Learned estimates of DFT results

ML-r2SCAN+rVV10 run on amorphous Mg58B42 oxide (remark: a learned potential made the glass) finished: per-atom formation energy = -2.81 eV/atom
ML-r2SCAN run on melt-quenched amorphous W54Al11Si9N26 (at.%) (remark: a learned potential made the glass) finished: per-atom formation energy = -0.03 eV/atom
ML-r2SCAN+rVV10 run on melt-quenched amorphous Al2O3–SiO2–HfO2 (44.9 mol% Al2O3, 29 mol% SiO2, 26.1 mol% HfO2) (remark: a learned potential made the glass) finished: per-atom formation energy = -3.25 eV/atom
ML-r2SCAN+rVV10 run on amorphous Si79Pt21 oxynitride with 45% N (remark: a learned potential made the glass) finished: per-atom formation energy = -1.84 eV/atom